# Learned estimates of DFT results for materials that may not exist

When amorphous Ta43Bi32La25 oxide is calculated with ML-r²SCAN+rVV10 (remark: a learned potential made the glass), the ΔE_form is -2.79 eV atom⁻¹.
When LiPo4Te3 (Pbam) is calculated with ML-r²SCAN+rVV10, the plasma energy ħω_p is 5.93 eV.
When LaS (2L) is calculated with ML-r²SCAN+rVV10 (remark: this method failed a lab check), the work of separation W_sep is 0.351 J m-2.
When Cs4CdBi2 (R-3m) is calculated with ML-DFT-HSE06, the estimated VBM–CBM gap is 0.90 eV.
When the LiNbO3(11−20)/RuAl(110) interface is calculated with ML-r²SCAN+rVV10 with HSE06 band edges, the Φ_Bn is 1.06 eV.
We ran ML-HSE06 + spin-orbit coupling on the In0.25Ga0.75As0.75Sb0.25/Al0.625Ga0.375As0.25Sb0.75 heterojunction, coherently strained to (110)-oriented GaSb (remark: this method failed a lab check) and found that its conduction-band edge of the second layer above that of the first layer is 1.19 eV.
We ran ML-DFT-HSE06 on monoclinic AgAsCsRb (No. 11) and found that its estimated VBM–CBM gap is 1.66 eV.
When a neutral V_N center in orthorhombic Ca4InN (No. 63) (N-rich chemical potentials) is calculated with ML-DFT-r2SCAN, the ΔE_f is 3.12 eV.
We ran ML-r²SCAN+rVV10 with HSE06 band edges on Cl on O's site in AgVO3·H2O (Pnma) (remark: further charges may be stable) and found that its (0/+1) charge transition level above the VBM is 1.83 eV.
We ran an ML model of a dielectric-dependent hybrid + spin-orbit coupling on the Sr0.5Ca0.5TiO3/Sr0.5Ca0.5HfO3 heterojunction, coherently strained to (001)-oriented Ba0.5Pb0.5TiO3 (remark: this method failed a lab check) and found that its conduction-band edge of the second layer above that of the first layer is 2.24 eV.
We ran ML-r²SCAN+rVV10 on C2/m TaSb2(20-1) on Fm-3m Mg2Si(111) (remark: this method failed a lab check) and found that its W_sep is 0.85 J m-2.
We ran ML-DFT-r2SCAN on amorphous 63Al2O3-23Ga2O3-14In2O3 (mol%) (remark: a learned potential made the glass) and found that its low-frequency dielectric constant is 10.1.
When amorphous Si48Sc36Mg16 oxide is calculated with ML-DFT-r2SCAN (remark: a learned potential made the glass), the energy of formation per atom is -3.19 eV atom⁻¹.
We ran ML-r²SCAN+rVV10 on amorphous 26.6Y2O3-34.2HfO2-32.9ZrO2-6.3SiO2 (mol%) (remark: a learned potential made the glass) and found that its ΔE_form is -3.75 eV atom⁻¹.
When a-Nb50Ga22Se28 is calculated with ML-DFT-r2SCAN (remark: a learned potential made the glass), the low-frequency dielectric constant is 17.9.
When Ba2LaPd9 (R-3m) is calculated with ML-DFT-r2SCAN, the estimated VBM–CBM gap is 0.00 eV.
When monoclinic CuF8InKZr (No. 14) is calculated with ML-r²SCAN and HSE06, the ε_s is 13.3.
We ran ML-DFT-r2SCAN on cubic F6SrTe (No. 225) and found that its enthalpy of formation is -2.89 eV atom⁻¹.
We ran ML-HSE06 + spin-orbit coupling on the AlGaAs (Al content 12.5%)/In0.125Al0.1875Ga0.6875As heterojunction, coherently strained to (001)-oriented GaAs (remark: this method failed a lab check) and found that its conduction-band edge of the second layer above that of the first layer is -0.05 eV.
We ran ML-r²SCAN+rVV10 on the (10-11) surface of hexagonal K6MnTe4 (No. 186) and found that its ionisation energy is 3.02 eV.
We ran ML-DFT-r2SCAN on orthorhombic BiLa4NSn (No. 63) and found that its plasma energy ħω_p is 2.04 eV.
We ran ML-r²SCAN+D3 on a-Se15S85 (remark: a learned potential made the glass) and found that its energy of formation per atom is 0.02 eV atom⁻¹.
We ran ML-DFT-r2SCAN on monoclinic N3NbTi (No. 8) and found that its estimated VBM–CBM gap is 0.87 eV.
When Fm-3m BaO(100) on P4/nmm BiOBr(001) is calculated with ML-r²SCAN+rVV10 (remark: this method failed a lab check), the W_sep is 0.33 J m-2.
We ran ML-DFT-r2SCAN on the WB2/Si(111) contact and found that its interfacial energy γ is 1.61 J m-2.
When the (001) surface of Cs4Ba2HfGeO8 (P21/c) is calculated with ML-DFT (LDA), the ionisation energy is 2.75 eV.
When the (001) surface of monoclinic CoHfScSi2 (No. 12) is calculated with ML-RPBE, the DFT (RPBE) adsorption energy for N* is -1.30 eV.
When CsLa7Sn3Te5 (P21/m) is calculated with ML-DFT-r2SCAN, the bulk elastic modulus is 37.5 GPa.
We ran ML-DFT-r2SCAN on the interface between LuFe and SiO2 (remark: a learned potential made the glass; this method failed a lab check) and found that its WF_eff is 3.32 eV.
When orthorhombic La2Pt9Rh (No. 65) is calculated with ML-DFT-r2SCAN, the intrinsic resistivity at 300 K is 31.1 uOhm cm.
When monoclinic As2CaSe4 (No. 5) is calculated with ML-r²SCAN and r²SCAN+rVV10, the ε_s is 13.7.
We ran ML-DFT-PBEsol on orthorhombic Au2Ba3Sn2 (No. 65) and found that its shear elastic modulus is 16.8 GPa.